According to ML-DFT-r2SCAN, the neutral point defect V_{Sc} in ScZnN2 (#123) (Sc-rich limit) has a formation energy of 7.03 eV.

According to ML-DFT-r2SCAN, the neutral point defect V_{B} in Si2O(BO3)2 (#5) (B-rich limit) has a formation energy of 10.45 eV.

According to ML-DFT-r2SCAN, the neutral point defect V_{N} in AlW3N6 (#193) (N-rich limit) has a formation energy of 0.02 eV.

According to ML-r²SCAN+rVV10, the neutral point defect V_{Te} in SrSn2Te3 (#164) (Te-rich limit) has a formation energy of 2.81 eV.

According to ML-r²SCAN+rVV10, the neutral point defect V_{S} in Sr2P2S6 (#148) (S-rich limit) has a formation energy of 1.52 eV.

According to ML-DFT-r2SCAN, the neutral point defect V_{O} in BaPbPt2O7 (#71) (O-rich limit) has a formation energy of 1.71 eV.

According to ML-DFT-r2SCAN, a neutral N vacancy in Sr2GaSnN3 (Pnma) (N-rich) has a formation energy of 1.77 eV.

At the ML-DFT-r2SCAN level, the neutral point defect V_{Zn} in PtZnGe (#194) (Zn-rich limit) shows a formation energy of 0.27 eV.

At the ML-r²SCAN+rVV10 level, a neutral Br vacancy in HBrO3 (P212121) (Br-rich) shows a formation energy of 1.93 eV.

At the ML-DFT-r2SCAN level, the neutral point defect V_{Ge} in magnesium metagermanate (#148) (Ge-rich limit) shows a formation energy of 11.01 eV.

According to ML-DFT-r2SCAN, the neutral point defect V_{Ag} in BaAgP3O9 (#19) (Ag-rich limit) has a formation energy of 1.13 eV.

According to ML-r²SCAN+U, a neutral Al vacancy in La3Al2TiO9 (C2/m) (Al-rich) has a formation energy of 2.90 eV.

According to ML-DFT-r2SCAN, the neutral point defect V_{Hf} in ordered Zr0.5Hf0.5N (#123) (Hf-rich limit) has a formation energy of 2.25 eV.

According to ML-DFT-r2SCAN, the neutral point defect V_{Be} in BeSnAsP (#9) (Be-rich limit) has a formation energy of 3.02 eV.

According to ML-DFT-r2SCAN, the neutral point defect V_{Pd} in PdCrS2 (#194) (Pd-rich limit) has a formation energy of 0.94 eV.

According to ML-DFT-r2SCAN, a neutral Zn vacancy in Ba3Zn2O5 (P-1) (Zn-rich) has a formation energy of 4.33 eV.